| Compound | Symmetry | Case | Method | Remark | IP [eV] |
|---|---|---|---|---|---|
| KNaO | C2/m | (0 0 1) face, from the bulk band edges | ML-hybrid DFT (HSE06) | - | 2.5 |
| SrBeBiH | R-3m | (01-15) face, from the bulk band edges | ML-hybrid DFT (HSE06) | - | 3.9 |
| Ba<sub>3</sub>NbSb<sub>3</sub>O | Pnma | (0 1 0) face, from the bulk band edges | ML-r2SCAN+rVV10 | - | 3.4 |
| KNdO<sub>2</sub> | I4<sub>1</sub>/amd | (1 1 0) face, from the bulk band edges | ML-hybrid DFT (HSE06) | 4f levels left out | 4.5 |
| ordered TlSbTe<sub>0.25</sub>S<sub>1.75</sub> | R3m | (11-20) face, from the bulk band edges | ML-hybrid DFT (HSE06) | - | 4.7 |
| CrRh3O6 | Pbca | (001) surface, from the bulk band edges | ML-r2SCAN+U | - | 5.9 |
| Rb<sub>2</sub>ReO<sub>2</sub>I<sub>4</sub> | C2/m | (1 0 0) face, from the bulk band edges | ML-r2SCAN+rVV10 | - | 5.6 |
| Rb6TeO6 | R-3 | (01-12) surface, from the bulk band edges | ML-hybrid DFT (HSE06) | - | 3.1 |
| C<sub>13</sub>H<sub>12</sub>N<sub>4</sub>O<sub>4</sub> | P2<sub>1</sub> | (1 0 0) face, from the bulk band edges | ML-hybrid DFT (HSE06) | - | 5.9 |
| LiZn2AlTe4 | I-42m | (101) surface, from the bulk band edges | ML-hybrid DFT (HSE06) | - | 5.8 |
| Mg<sub>14</sub>MnVO<sub>16</sub> | Pmmm | (0 1 0) face, from the bulk band edges | ML-hybrid DFT (HSE06) | - | 2.9 |
| barium dioxide | I4/mmm | (0 0 1) face, from the bulk band edges | ML-hybrid DFT (HSE06) | - | 5.4 |
| iron orthoniobate | P2/c | (0 1 0) face, from the bulk band edges | ML-hybrid DFT (HSE06) | - | 7.9 |
| GST-225 | P-3m1 | (10-12) face, from the bulk band edges | ML-hybrid DFT (HSE06) | - | 4.5 |
| Ac2SnTe4 | R-3m | (0001) surface, from the bulk band edges | ML-r2SCAN+rVV10 | - | 5.6 |
| 1:2 ordered perovskite Ba<sub>3</sub>Nb<sub>2</sub>NiO<sub>9</sub> | - | (11-20) face, from the bulk band edges | ML-r2SCAN+U | - | 6.4 |
| Na<sub>2</sub>TiTe<sub>3</sub> | C2/m | (1 1 -3) face, from the bulk band edges | ML-hybrid DFT (HSE06) | - | 4.9 |
| lead titanium oxide | P2/c | (0 1 0) face, from the bulk band edges | ML-DFT (r2SCAN) | - | 5.6 |
| calcium magnesium tungstate | I4/m | (1 0 1) face, from the bulk band edges | ML-DFT (r2SCAN) | - | 4.9 |
| BiF3 | Pnma | (101) surface, from the bulk band edges | ML-hybrid DFT (HSE06) | - | 8.8 |
| monoclinic MoTbSr2O6(100) surface | C2/m | from the bulk band edges | ML-r2SCAN+U+rVV10 | 4f levels left out | 4.1 |
| MgBe7S8 | Pbcm | (010) surface, from the bulk band edges | ML-hybrid DFT (HSE06) | - | 6.7 |
| K<sub>2</sub>NaAlP<sub>2</sub> | Ibam | (0 1 0) face, from the bulk band edges | ML-hybrid DFT (HSE06) | - | 2.2 |
| Sc<sub>4</sub>Zn<sub>4</sub>CuAg<sub>3</sub>S<sub>12</sub> | P-1 | (1 -2 0) face, from the bulk band edges | ML-hybrid DFT (HSE06) | - | 6.1 |